A fitted model's guesses for materials that may not exist (not simulated directly):

ML-r2SCAN meta-GGA predicts that the (10-11) facet of Fe8Ga7BiTe8Se48 in P3 has a specific surface energy of 0.2 J/m^2.

ML-r2SCAN meta-GGA predicts that the (011) surface of Cs2Ba4CuAu4Sb4Si25 in P1 has a specific surface energy of 0.7 J/m^2.

ML-r2SCAN+rVV10 gives amorphous Si0.62Al0.21Mg0.11B0.06OxNy (N/(N+O) = 0.6) (remark: a learned potential made the glass) a formation energy per atom (E_form) of -1.8 eV/atom.

ML-DFT-LDA gives the (10-12) facet of La5Sn3O in P6_3/mcm a work function φ of 3.0 eV.

ML-r2SCAN+rVV10 predicts that amorphous Ge26Zr7Si67 (remark: a learned potential made the glass) has a formation energy per atom (E_form) of 0.2 eV/atom.

ML-r2SCAN+rVV10 gives the neutral Va_Te defect in ordered Mg0.25Cd0.75Te in I-42m (Te-rich conditions) an E_f of 3.0 eV.

ML-r2SCAN meta-GGA gives Nb2CrC2 in C2/c a G of 127 GPa.

ML-r2SCAN with hybrid band edges predicts that the a-Si0.6Sr0.4O0.97N0.42/single-layer MoSe2 interface (remark: a learned potential made the glass; this method failed a lab check) has a ΔEc (insulator relative to the semiconductor) of 2.7 eV.

ML-HSE06 hybrid DFT gives ScTi2(PO4)3 in R-3c an estimated bandgap of 1.7 eV.

ML-HSE06 with spin-orbit coupling where it matters, over all directions gives Ga7InSb8 in F-43m an electron effective mass of 0.05 m0.

ML-r2SCAN with HSE06 band edges gives the Va_Au defect in AuTaO4 in P2_1/m (remark: further charges may be stable) a (-1/0) level relative to the valence band maximum of 1.3 eV.

ML-r2SCAN meta-GGA gives the (113) facet of yttrium oxychloride in P4/nmm (from the bulk band edges) an ionization potential (IP) of 7.0 eV.